ML estimates (not simulated directly).

formula & space group & system & method & formation energy [eV] \\
\hline
Sr2CuO3 & Immm & neutral Cu vacancy, Cu-rich & ML-DFT-r2SCAN & 1.80 \\
HfGeO4 & Cmc21 & neutral Ge vacancy, Ge-rich & ML-r²SCAN+rVV10 & 9.64 \\
CuLa2Te4 & Fd-3m & neutral vacant copper site (Va_{Cu}), Cu-rich & ML-r²SCAN+rVV10 & 0.76 \\
TbNiGe & I41md & neutral vacant terbium site (Va_{Tb}), Tb-rich & ML-DFT-r2SCAN & 4.63 \\
Li2Sr2Zn2SiTeSe2 & P-3m1 & neutral vacant tellurium site (Va_{Te}), Te-rich & ML-DFT-r2SCAN & 3.99 \\
ScPtGa & Pnma & neutral Ga vacancy, Ga-rich & ML-DFT-r2SCAN & 2.09 \\
beta-PrIr2Si2 & - & neutral vacant praseodymium site (Va_{Pr}), Pr-rich & ML-DFT-r2SCAN & 4.67 \\
Bi6NiO12 & P-1 & neutral O vacancy, O-rich & ML-DFT-r2SCAN & 0.35 \\
Ca3ZnCoO6 & C2/c & neutral Ca vacancy, Ca-rich & ML-r²SCAN+U & 8.97 \\
Sc2Rh3Ga & R-3m & neutral vacant scandium site (Va_{Sc}), Sc-rich & ML-DFT-r2SCAN & 3.14 \\
NiAuB & Pmmn & neutral vacant nickel site (Va_{Ni}), Ni-rich & ML-DFT-r2SCAN & 1.65 \\
HfTi2O6 & P1 & neutral vacant oxygen site (Va_{O}), O-rich & ML-r²SCAN+U & 5.47 \\
YSc12Ga6Rh36Se2 & R-3m & neutral vacant rhodium site (Va_{Rh}), Rh-rich & ML-DFT-r2SCAN & 0.29 \\
InFeO2 & R-3m & neutral vacant oxygen site (Va_{O}), O-rich & ML-DFT-r2SCAN & 3.82 \\
Ba2Nb4GaSi3 & P-4m2 & neutral Si vacancy, Si-rich & ML-DFT-r2SCAN & 3.22 \\
Ta4MnFe3N6 & P-1 & neutral vacant nitrogen site (Va_{N}), N-rich & ML-DFT-r2SCAN & 1.36 \\